Surrogate-model predictions

Within surrogate r2SCAN+rVV10, monoclinic Ta2Se3(10-1) deposited on cubic Al(110) is found to have an ideal work of separation (W_sep) of 0.77 J/m². Pnnm CuSe2(001) on P42/mnm CrO2(110) was studied in surrogate r2SCAN+rVV10, where its ideal work of separation (W_sep) equals 1.13 J/m². Pm-3m PrMg(110) on Fm-3m ZrN(100) was studied in surrogate r2SCAN+rVV10, where its ideal work of separation (W_sep) equals 1.89 J/m². Within surrogate r2SCAN+rVV10, tetragonal Mo3B2(100) deposited on monoclinic Nb2Se(001) is found to have an ideal work of separation (W_sep) of 2.57 J/m². Within surrogate r2SCAN+rVV10, Cmcm ZrGe2(010) on Cmcm La3TaO7(001) (remark: this method failed a lab check: work of separation) is found to have an ideal work of separation (W_sep) of 2.02 J/m². Within surrogate r2SCAN+rVV10, cubic Co(100) deposited on cubic Al(111) is found to have an ideal work of separation (W_sep) of 4.28 J/m². the VB(111)/Pt(001) interface was studied in surrogate r2SCAN+rVV10 (remark: this method has passed no lab check, and failed one on pairs that react), where its separation work equals 4.92 J/m². cubic ZrRu(110) deposited on hexagonal MoS2(0001) was studied in surrogate r2SCAN+rVV10 (remark: this method failed a lab check: work of separation), where its ideal work of separation (W_sep) equals 1.59 J/m². Within surrogate r2SCAN+rVV10, cubic Co2FeAl(100) deposited on monoclinic Sb2AsS2(20-1) (remark: this method failed a lab check: work of separation) is found to have an ideal work of separation (W_sep) of 2.26 J/m². Within surrogate r2SCAN+rVV10, orthorhombic Cu2GeTe3(010) deposited on orthorhombic ZrO2(110) (remark: this method failed a lab check: work of separation) is found to have an ideal work of separation (W_sep) of 0.61 J/m². Within surrogate r2SCAN+rVV10, tetragonal Ti5Te4(110) deposited on tetragonal TaRu(101) is found to have an ideal work of separation (W_sep) of 2 J/m². Within surrogate r2SCAN+rVV10, cubic Mo(111) deposited on tetragonal CuPN2(100) (remark: this method failed a lab check: work of separation) is found to have an ideal work of separation (W_sep) of 4.16 J/m². Within surrogate r2SCAN+rVV10, cubic CaSe(100) deposited on cubic AlSb(110) is found to have an ideal work of separation (W_sep) of 0.5 J/m². cubic PaN(100) deposited on cubic TiC(100) was studied in surrogate r2SCAN+rVV10, where its ideal work of separation (W_sep) equals 2.54 J/m². I4/mmm In(001) on I4/mcm TlInSe2(110) was studied in surrogate r2SCAN+rVV10 (remark: this method failed a lab check: work of separation), where its ideal work of separation (W_sep) equals 0.68 J/m². R-3m RbTbSe2(11-20) on R3m Sb2TeSe2(0001) was studied in surrogate r2SCAN+rVV10, where its ideal work of separation (W_sep) equals 0.34 J/m². hexagonal TiSe(10-10) deposited on hexagonal AuSn(10-11) was studied in surrogate r2SCAN+rVV10, where its ideal work of separation (W_sep) equals 1.1 J/m². Within surrogate r2SCAN+rVV10, rhombohedral Mo3Te4(01-12) deposited on cubic ZnSe(110) (remark: this method failed a lab check: work of separation) is found to have an ideal work of separation (W_sep) of 0.32 J/m². Within surrogate r2SCAN+rVV10, cubic LaBi(100) deposited on orthorhombic MoGe2(101) is found to have an ideal work of separation (W_sep) of 1.59 J/m². cubic BaO(100) deposited on cubic CaF2(110) was studied in surrogate r2SCAN+rVV10, where its ideal work of separation (W_sep) equals 0.53 J/m². Within surrogate r2SCAN+rVV10, hexagonal WC(11-20) deposited on hexagonal CoSn(20-21) is found to have an ideal work of separation (W_sep) of 3.44 J/m². Within surrogate r2SCAN+rVV10, the Ta-ended tungsten carbide-structured TaN(10−12)/Sn(100) interface (remark: this method has passed no lab check, and failed one on pairs that react) is found to have a separation work of 2.99 J/m². Within surrogate r2SCAN+rVV10, Im-3m K(111) on P42/nmc HfO2(101) (remark: this method failed a lab check: work of separation) is found to have an ideal work of separation (W_sep) of 0.78 J/m². hexagonal Ti2AlN(0001) deposited on cubic Ni3Ge(100) was studied in surrogate r2SCAN+rVV10, where its ideal work of separation (W_sep) equals 6.27 J/m². Within surrogate r2SCAN+rVV10, orthorhombic YGe(001) deposited on orthorhombic CsS(101) (remark: this method failed a lab check: work of separation) is found to have an ideal work of separation (W_sep) of 1.24 J/m². Within surrogate r2SCAN+rVV10, P-43m Cu3TaS4(110) on F-43m SiC(110) is found to have an ideal work of separation (W_sep) of 1.39 J/m². Within surrogate r2SCAN+rVV10, orthorhombic TlF(001) deposited on orthorhombic PtF4(010) is found to have an ideal work of separation (W_sep) of 0.67 J/m². Within surrogate r2SCAN+rVV10, cubic ZrW2(100) deposited on hexagonal Ru7B3(0001) is found to have an ideal work of separation (W_sep) of 5.32 J/m². the TiB(210)/Ce(001) interface was studied in surrogate r2SCAN+rVV10 (remark: this method has passed no lab check, and failed one on pairs that react), where its separation work equals 3 J/m². tetragonal TiH2(101) deposited on tetragonal ZrH2(101) was studied in surrogate r2SCAN+rVV10, where its ideal work of separation (W_sep) equals 1.93 J/m². Cmcm Hf3AlN(001) on Fm-3m CaF2(110) was studied in surrogate r2SCAN+rVV10 (remark: this method failed a lab check: work of separation), where its ideal work of separation (W_sep) equals 1 J/m². Within surrogate r2SCAN+rVV10, cubic BaF2(110) deposited on tetragonal AgInSe2(110) is found to have an ideal work of separation (W_sep) of 0.59 J/m².